Learned estimates of DFT results for real and hypothetical materials (not first-principles results):

Q: What does ML-r2SCAN+rVV10 give for GaTeAs (space group Pmn21)?
A: The mean lattice thermal conductivity with one isotope of each element at 300 K by the Boltzmann equation in r2SCAN is 6.9 W/(m K).

Task: estimate the ML-r2SCAN result for ordered Ba0.75Sr0.25Mg2O3 (space group R-3, #148).
Answer: mean lattice thermal conductivity with one isotope of each element at 300 K by the Boltzmann equation in r2SCAN 3.4 W/(m K)

Task: estimate the ML-r2SCAN result for CuBe2O3 (space group Pnma, #62).
Answer: mean lattice thermal conductivity with one isotope of each element at 300 K by the Boltzmann equation in r2SCAN 24.7 W/(m K)

Q: What does ML-r2SCAN+U give for Lu2Mn(SeO4)2(TeO3)2 (space group P-1, #2) (at 300 K)?
A: The isotopically pure lattice thermal conductivity is 1.70 W/(m K).

Q: What does ML-r2SCAN+rVV10 give for SrLaMg2Cu3Se6 (space group Fddd, #70) (at 300 K)?
A: The isotopically pure lattice thermal conductivity is 0.85 W/(m K).

Q: What does ML-r2SCAN+rVV10 give for Yb2SrSe4 (space group Fd-3m, #227) (at 300 K)?
A: The isotopically pure lattice thermal conductivity is 2.77 W/(m K).

Q: What does ML-r2SCAN+rVV10 give for Ag3TaS4 (space group I-42m, #121)?
A: The mean lattice thermal conductivity with one isotope of each element at 300 K by the Boltzmann equation in r2SCAN is 0.41 W/(m K).

Q: What does ML-r2SCAN give for Na4In2O5 (space group C2/c) (at 300 K)?
A: The isotopically pure lattice thermal conductivity is 4.1 W/(m K).